Neural-network predictions (not simulated directly)

1. monoclinic BBe2GeN5Si (C2): ML-HSE06 predicted energy gap 5.13 eV
2. trigonal Ge4O9Sr (P321): ML-DD-RSH-CAM with spin-orbit coupling predicted energy gap 7.21 eV
3. orthorhombic Mo2NaO4 (Pbcm): ML-PBE0 predicted energy gap 1.61 eV
4. monoclinic K2LaNpS3Se (C2/c): ML-HSE06 predicted energy gap 1.55 eV
5. double perovskite InNbO6Sr2 (P21/c): ML-HSE06 predicted energy gap 5.35 eV
6. La6MgCd4Se5S9 (P-1): ML-HSE06 predicted energy gap 2.80 eV
7. orthorhombic AgCl3Na2 (Pnma): ML-HSE06 predicted energy gap 4.27 eV
8. NaInP2 (P-421m): ML-HSE06 predicted energy gap 1.74 eV
9. tetragonal O32Pt8ReS6V (P-4): ML-GW (G0W0 from HSE06) predicted energy gap 2.63 eV
10. monoclinic Cs2Mg2Te3 (C2/c): an ML model of an optimally tuned hybrid with spin-orbit coupling predicted energy gap 3.76 eV
11. VIn2Ga2Fe2Cu4S12 (I-42m): ML-GW (G0W0 from r2SCAN) predicted energy gap 0.93 eV
12. hexagonal Co2PTe2 (P6/mmm): ML-HSE06 predicted energy gap 0.00 eV